MgMn(TeO4)2 (space group I-4m2, tetragonal) | ML-r2SCAN+U | zero-point energy 68 meV atom⁻¹
Cs3GdCd2P6O20 (space group Cm, monoclinic) | ML-r2SCAN | zero-point energy 84 meV atom⁻¹
CaSO4 (space group P213, cubic) | ML-r2SCAN | zero-point energy 90 meV atom⁻¹
CoCl3 (space group R-3, rhombohedral) | ML-r2SCAN+U+rVV10 | zero-point energy 41 meV atom⁻¹
Ti2PdFeO5 (space group C2/m, monoclinic) | ML-r2SCAN+U | zero-point energy 64 meV atom⁻¹
RbMgAsSe2 (space group Cmme) | ML-r2SCAN+rVV10 | zero-point energy 26 meV atom⁻¹
Rb3K(BF4)4 (space group Pm, monoclinic) | ML-r2SCAN | zero-point energy 74 meV atom⁻¹
C6H8ZnN10O2 (space group Fdd2, orthorhombic) | ML-r2SCAN+rVV10 | zero-point energy 189 meV atom⁻¹
Ag2LiGaAs2 (space group Cmce, orthorhombic) | ML-r2SCAN | zero-point energy 28 meV atom⁻¹
TiV2AlO6 (space group R3, rhombohedral) | ML-r2SCAN+U | zero-point energy 75 meV atom⁻¹
K3AlSb2 (space group Ibam, orthorhombic) | ML-r2SCAN+rVV10 | zero-point energy 23 meV atom⁻¹
Sr3Ca5MgSb6 (space group P21, monoclinic) | ML-r2SCAN+rVV10 | zero-point energy 23 meV atom⁻¹
Cs3NaZn16Sb12 (space group P-6c2) | ML-r2SCAN | zero-point energy 20 meV atom⁻¹
CoCu2Ge2Pd9 (space group Pmmn, orthorhombic) | ML-r2SCAN | zero-point energy 27 meV atom⁻¹
Mg2MnO3 (space group Cc, monoclinic) | ML-r2SCAN+U | zero-point energy 69 meV atom⁻¹
PtSnS4 (space group P2/m) | ML-r2SCAN+rVV10 | zero-point energy 43 meV atom⁻¹
Sc6Sn2N (space group Fm-3m, cubic) | ML-r2SCAN | zero-point energy 37 meV atom⁻¹
Cr2P2ClO8F (space group C2/c, monoclinic) | ML-r2SCAN+U | zero-point energy 88 meV atom⁻¹
Ag2S2O8 (space group P-1, triclinic) | ML-r2SCAN | zero-point energy 85 meV atom⁻¹
ZnSb2 (space group P41212, tetragonal) | ML-r2SCAN+rVV10 | zero-point energy 24 meV atom⁻¹
BaMg4Te5 (space group Immm, orthorhombic) | ML-r2SCAN+rVV10 | zero-point energy 23 meV atom⁻¹
MgAl8Si4Pt3Rh5 (space group P-3m1, trigonal) | ML-r2SCAN | zero-point energy 43 meV atom⁻¹
Cu3Bi (space group Pmmn, orthorhombic) | ML-r2SCAN | zero-point energy 21 meV atom⁻¹
Cs2KPaSe4 (space group P2/m) | ML-r2SCAN+rVV10 | zero-point energy 19 meV atom⁻¹